Estimates from a network trained on simulations for possibly hypothetical materials:

[ML-r2SCAN with hybrid band edges] 1L molybdenum disulfide covered by amorphous Ge0.6Hf0.4O2 (remark: a learned potential made the glass; this method failed a lab check): conduction-edge offset (barrier for electrons) = 1.28 eV
[ML-r2SCAN] ScFe2O5 (space group C2/c), (101) surface: work function Φ = 5.91 eV
[ML-r2SCAN+rVV10 with HSE06 band edges] orthorhombic Ba5Sb4 (space group Cmce, no. 64), oxygen on the antimony site (O_Sb), in the growth that favours it most (remark: further charges may be stable): formation energy ΔE_f with the Fermi level at the center of the bandgap = 1.76 eV
[ML-r2SCAN with HSE06 band edges] monoclinic Dy2OS2 (space group P2_1/c, no. 14), vanadium on the dysprosium site, in the growth that favours it most (remark: further charges may be stable): formation energy ΔE_f with the Fermi level at the center of the bandgap = 1.39 eV
[an ML model of a dielectric-dependent hybrid+SOC] β-In0.25Ga1.75O3/β-AlIn0.25Ga0.75O3 interface on β-Al0.75Ga1.25O3(010) (remark: this method failed a lab check): E_v(first layer) - E_v(second layer) = 0.07 eV
[ML-r2SCAN+rVV10] monolayer SnS2 on Au(110): unrelaxed work of separation W_sep = 0.82 J m⁻²
[an ML model of the study of adsorption in HSE06+D4 (starting from r2SCAN's structures)] rhombohedral Sn3Fe6S2 (space group R-3m, no. 166), (0001) face: HSE06+D4 adsorption energy of sulfur = -0.86 eV
[ML-HSE06] full-Heusler GaVRu2: estimated band gap = 0.00 eV
[ML-r2SCAN, quasi-harmonic to first order] hexagonal VB2 (space group P6/mmm, no. 191): direction-averaged linear expansion coefficient α_L(300 K) computed with the r2SCAN functional = 6.0 10⁻⁶/K
[ML-r2SCAN] monoclinic NdSb3MoO10 (space group C2/m, no. 12), (100) face: surface energy σ = 0.48 J m⁻²
[an ML model of a learned potential] amorphous Si13Ge13Se47S27: density = 2.99 g/cm^3
[ML-r2SCAN with hybrid band edges] 4H-SiC covered by amorphous Hf0.8Mg0.2O1.1N0.47 (remark: a learned potential made the glass; this method failed a lab check): conduction-edge offset (barrier for electrons) = 0.22 eV
[ML-r2SCAN] Ta3Mn6Al4Ni2B6 (space group P-4m2): rigidity modulus = 147 GPa
[ML-HSE06] orthorhombic ScMg2O6P (space group Cmcm, no. 63): optical permittivity ε_opt = 2.87
[ML-r2SCAN+rVV10] monoclinic HfTi3Ge7TcF32 (space group Cm, no. 8): effective mass of a hole (m*_h) = 24.3 m₀
[ML-r2SCAN] non-crystalline Si0.22As0.04Se0.74 (remark: a learned potential made the glass): static dielectric constant ε_0 = 6.39
[ML-r2SCAN] monoclinic CrAuO4F (space group C2/m, no. 12): static k value = 6.9
[ML-r2SCAN+rVV10 with HSE06 band edges] lead(111) on top of Sr-terminated strontium zirconate (010) (orthorhombic perovskite type): electron Schottky barrier = 2.18 eV
[ML-HSE06] tetragonal Bi2Ba4O (space group I4mm, no. 107), lanthanum on the barium site (La_Ba) (remark: further charges may be stable): E(+/0) - E_VBM = 1.08 eV
[ML-HSE06] K12B4S9O3 (space group Cm): optical permittivity ε_opt = 2.81
[ML-r2SCAN] Ti8TaV15O56 (space group R3): ε_elec from r2SCAN = 4.95
[an ML model of the study of a defect (r2SCAN, against HSE06's band edges)] tetragonal ZnGe2 (space group P4_32_12, no. 96), lithium on the germanium site (Li_Ge) (remark: further charges may be stable): energy of formation of the defect with the Fermi energy at the gap centre, in the growth limit that favours it = 1.08 eV
[ML-HSE06] rhombohedral TaTiBaKO6 (space group R3m, no. 160), (11-20) face, from the bulk band edges: ionisation energy = 7.15 eV
[ML-r2SCAN] cubic MnRh2Si2Ag2 (space group P-43m, no. 215): heat of formation = -0.34 eV/atom